Approximate values from a learned model for possibly hypothetical materials (not simulated directly):

| Crystal | Space group | Case | Functional | Frequency ω at which the normalized cumulative κ_L reaches 50% [cm^-1] |
|---|---|---|---|---|
| AgU₂Rb₂KO₆ | #63 | at 300 kelvin | ML-r2SCAN+rVV10 | 49.5 |
| CsTaWN₄ (cesium tantalum tungsten nitride) | #143 | at 300 kelvin | ML-DFT-r2SCAN | 53.9 |
| CsYHgTe₃ (cesium yttrium mercury telluride) | #63 | at 300 kelvin | ML-r2SCAN+rVV10 | 26.1 |
| CuAuGa₂O₄ (copper gold gallium oxide) | #187 | at 300 kelvin | ML-DFT-r2SCAN | 67.3 |
| Ga₆Be₃Po₆Te₄Se₂ | #82 | at 300 kelvin | ML-DFT-r2SCAN | 29.5 |
| C₃H₂N₂O₃ | #14 | at 300 kelvin | ML-DFT-r2SCAN | 59.4 |
| BeCu₂GeS₄ | #31 | at 300 kelvin | ML-DFT-r2SCAN | 44.3 |
| BiInBaTe₂Se₂ | #11 | at 300 kelvin | ML-r2SCAN+rVV10 | 24.8 |
| LaSeBr | Pnma | at 300 K | ML-r2SCAN+rVV10 | 50.6 |
| KBS₂ | #15 | at 300 kelvin | ML-r2SCAN+rVV10 | 80.5 |
| BiGe₂S₄ | #126 | at 300 kelvin | ML-r2SCAN+rVV10 | 31.9 |
| GaSrTe₂PS₂ | #88 | at 300 kelvin | ML-DFT-r2SCAN | 27.5 |
| Sr₂Y₃ScSe₈ (strontium yttrium scandium selenide) | #2 | at 300 kelvin | ML-r2SCAN+rVV10 | 40.2 |
| CdCu₂GeS₄ | #31 | at 300 kelvin | ML-DFT-r2SCAN | 32.5 |
| LiCaSe₃ (lithium calcium selenide) | #2 | at 300 kelvin | ML-r2SCAN+rVV10 | 40.4 |
| ordered CdTe₀.₈Se₀.₂ | #1 | at 300 kelvin | ML-r2SCAN+rVV10 | 19.7 |
| CdTaF₇ (cadmium tantalum fluoride) | #11 | at 300 kelvin | ML-DFT-r2SCAN | 44.9 |
| CsSmBeS3 | Cmcm | at 300 K | ML-r2SCAN+rVV10 | 48.9 |
| triclinic CeP₅O₁₄ | - | at 300 kelvin | ML-r2SCAN+U | 49.7 |
| Sr4CoTaO8 | Cm | at 300 K | ML-r2SCAN+U | 58.6 |
| Y₄CdGe₃O₁₃ | #173 | at 300 kelvin | ML-DFT-r2SCAN | 53.3 |
| TbRbPo₂ | #166 | at 300 kelvin | ML-r2SCAN+rVV10 | 36.6 |
| Ba₂Bi₂O₅ (barium bismuth oxide) | #14 | at 300 kelvin | ML-DFT-r2SCAN | 38.5 |
| SrGa₂C₂ (strontium gallium carbide) | #164 | at 300 kelvin | ML-DFT-r2SCAN | 86.8 |